Estimates, from a fitted model

Columns: ML-estimated formation enthalpy per atom [eV/atom]; ML-estimated volume per atom [Å³]
UIn2, -0.23 25.3
Na3ThAl3Se6S2, -1.43 25.9
Pu3Ni, -0.26 22.8
Th0.651Nb0.279Te2, -1.06 30.0
NpP4, -0.65 18.74
Th3AlFe16Ni2, -0.13 14.59
U2TiH4O10, -2.47 12.40
neptunium(V) chloride (NpCl5), -1.77 28.1
RaCl2, -2.93 32.0
U0.19Ti2.81O6, -3.29 10.94
PuCu3, -0.11 16.11
Pu2C3-type dithorium tricarbide, -0.45 16.24
Np3Al11 (Immm), -0.32 18.93
LaU3Al9, -0.37 20.6
ThFe3Pt3Rh5, -0.47 15.01
AmB2, -0.59 12.32